{"compound": "KCuSi2Sn2Te7", "space_group": "Imm2", "system": "(010) surface, from the bulk band edges", "method": "ML-r2SCAN+rVV10", "ionization potential [eV]": 4.68}
{"compound": "Nd2ZnIrO6", "space_group": "P21/c", "system": "(001) surface, from the bulk band edges", "method": "ML-HSE06", "remark": "4f levels left out", "ionization potential [eV]": 4.54}
{"compound": "Ba5Sn2P6(111) surface", "space_group": "No. 55", "system": "from the bulk band edges", "method": "ML-r2SCAN", "ionization potential [eV]": 2.65}
{"compound": "AgFeAs2O7(010) surface", "space_group": "No. 2", "system": "from the bulk band edges", "method": "ML-r2SCAN+U", "ionization potential [eV]": 6.91}
{"compound": "SrNi2O6(10-10) surface", "space_group": "No. 162", "system": "from the bulk band edges", "method": "ML-HSE06", "ionization potential [eV]": 7.35}
{"compound": "Na3Ba3BiAs2(10-11) surface", "space_group": "No. 189", "system": "from the bulk band edges", "method": "ML-HSE06", "ionization potential [eV]": 2.66}
{"compound": "Ca3Ru2WO9(11-20) surface", "space_group": "No. 194", "system": "from the bulk band edges", "method": "ML-r2SCAN+U", "ionization potential [eV]": 4.63}
{"compound": "Sc14TaIn10Cu7S32(11-20) surface", "space_group": "No. 160", "system": "from the bulk band edges", "method": "ML-HSE06", "ionization potential [eV]": 4.51}
{"compound": "KBa2LaF8", "space_group": "I4/mmm", "system": "(103) surface, from the bulk band edges", "method": "ML-HSE06", "ionization potential [eV]": 9.01}
{"compound": "Ca(H2SO4)2(HSO4)2(010) surface", "space_group": "No. 2", "system": "from the bulk band edges", "method": "ML-r2SCAN+rVV10", "ionization potential [eV]": 8.68}
{"compound": "CsBi2F7(100) surface", "space_group": "No. 15", "system": "from the bulk band edges", "method": "ML-HSE06", "ionization potential [eV]": 7.50}
{"compound": "Lu2B4O9(10-11) surface", "space_group": "No. 167", "system": "from the bulk band edges", "method": "ML-r2SCAN", "ionization potential [eV]": 7.68}